Approximate values: calculated results with some random noise added.

Going by approximate hybrid DFT (HSE06), the relative energy of an interstitial in the bulk of Si0.5Ge0.5 (main interface site as zero) for the Si0.5Ge0.5/Ge(001) interface containing H interstitials (1.55×10¹⁴ cm⁻²) (remark: the alloy is an ordered stand-in) should be about 0.0 eV.
For Be in place of Al or Ga at the interface of Al0.5Ga0.5As on GaAs(001) (1.56×10¹⁴ per cm²), the energy with respect to the main interfacial site when substituting for gallium in the fourth atomic layer of GaAs expected from approximate hybrid DFT (HSE06) is -0.02 eV.
Within approximate DFT (r2SCAN), the energy with respect to the main interfacial site when substituting for gallium in the fourth atomic layer of GaAs for zinc sitting on aluminum or gallium sites where the Al0.5Ga0.5As layer meets the underlying GaAs(001) (1.56×10¹⁴ cm⁻²) comes to about -0.04 eV.
For Mg in place of Al or Ga at the interface of Al0.25Ga0.75As on GaAs(001) (1.56×10¹⁴ per cm²), we find the approximate hybrid DFT (HSE06) energy for Ga-site substitution in the GaAs interior with respect to the main interfacial site to be 0.03 eV.
This section concerns interfacial P-site O in the In0.5Al0.5P/In0.5Ga0.5P(001) heterostructure (1.55×10¹⁴ cm⁻²), whose energy for P-site substitution in the In0.5Al0.5P interior with respect to the main interfacial site in approximate DFT (r2SCAN) is about 0.1 eV.
With approximate DFT (r2SCAN), the energy on the substitutional site in the first atomic layer of Si relative to the main interface site for gallium substituted for germanium or silicon at the interface of Si0.5Ge0.5 grown on Si(111) (1.95×10¹⁴ cm⁻²) (remark: the alloy is an ordered stand-in) is about 0.18 eV.
When indium sitting on aluminum or gallium sites where the Al0.5Ga0.5As layer meets the underlying GaAs(001) (1.56×10¹⁴ cm⁻²) is treated with approximate hybrid DFT (HSE06), the energy for Ga-site substitution in the Al0.5Ga0.5As interior with respect to the main interfacial site is about -0.01 eV.
Modelling interfacial As-site Se in the In0.25Ga0.75As/GaAs(001) heterostructure (1.56×10¹⁴ cm⁻²) with approximate hybrid DFT (HSE06), one finds that the energy for As-site substitution in the In0.25Ga0.75As interior with respect to the main interfacial site is about -0.1 eV.
Modelling zinc sitting on aluminum or gallium sites where the Al0.25Ga0.75N layer meets the underlying GaN(0001) (2.85×10¹⁴ cm⁻²) with approximate hybrid DFT (HSE06), one finds that the impurity energy on the Ga sublattice in the first atomic plane of GaN, referenced to the principal interfacial site is 0.01 eV.
In the approximate DFT (r2SCAN) description of an interfacial Be impurity occupying the Al, Ga or In site in the In0.5Al0.5P-on-In0.5Ga0.5P(001) heterostructure (1.55×10¹⁴ cm⁻²), the ΔE vs. main interface site (Ga site, In0.5Ga0.5P atomic layer 8) is -0.06 eV.
In the approximate DFT (r2SCAN) description of arsenic occupying the silicon site at the interface of GaP grown on (001)-oriented silicon (1.69×10¹⁴ cm⁻²), the energy on the substitutional site in the first atomic layer of Si relative to the main interface site is about 0.82 eV.
Approximate DFT (r2SCAN) predicts the impurity energy on the In sublattice in the first atomic plane of InP, referenced to the principal interfacial site for Mn in place of Al or In at the interface of In0.5Al0.5As on InP(001) (1.43×10¹⁴ per cm²) to be about -0.04 eV.
Note on Ga in place of Ge or Si at the interface of Si0.5Ge0.5 on Si(111) (1.95×10¹⁴ per cm²) (remark: the alloy is an ordered stand-in): substitutional impurity energy in the third atomic plane of silicon, referenced to the principal interface site with approximate DFT (r2SCAN) is about 0.3 eV.
This section concerns Te incorporated on Ge or Si sites at the boundary between the Ge layer and the underlying Si(001) (1.69×10¹⁴ cm⁻²), whose energy change on moving the impurity from the main interface site to a substitutional site in the germanium interior in approximate hybrid DFT (HSE06) is 0.1 eV.
